At the ML-r2SCAN level, C$_{16}$H$_{12}$N$_{6}$Pd (P2$_{1}$/c) (remark: without LO-TO splitting) shows a highest optical phonon frequency at Γ of 3330 cm^-1.
At the ML-r²SCAN+rVV10 with HSE06 band edges level, Ia-3 Dy2O3(110) on P-3m1 TiS2(0001) (remark: 4f levels left out) shows a ΔE$_{v}$ (Dy$_{2}$O$_{3}$ relative to TiS$_{2}$) of -0.68 eV.
According to ML-HSE06, Ba$_{2}$GaTaO$_{6}$ (P2$_{1}$/c) has an ε$_{∞}$ of 4.24.
According to ML-HSE06+SOC, the interface of In$_{0.625}$Al$_{0.375}$As$_{0.25}$P$_{0.75}$ with Hg$_{0.125}$Mg$_{0.875}$S, pseudomorphic on GaAs(001) (remark: this method failed a lab check) has a ΔE$_{c}$ (Hg$_{0.125}$Mg$_{0.875}$S relative to In$_{0.625}$Al$_{0.375}$As$_{0.25}$P$_{0.75}$) of -0.22 eV.
According to ML-r²SCAN+rVV10, the (10-11) surface of Ni2GaAlS5 (R3m) has an ionisation energy of 5.48 eV.
At the ML-r2SCAN level, Ru3Cr on amorphous ZrO2 (remark: a learned potential made the glass) shows an unrelaxed W$_{sep}$ of 2.33 J/m².
At the ML-r2SCAN level, the (22-1) surface of CoPtAg4Dy2O8 (C2/m) shows a γ$_{surf}$ of 0.95 J/m².
At the ML-HSE06 level, LiBiGeS$_{4}$ (P4/nnc) shows a predicted band gap of 2.17 eV.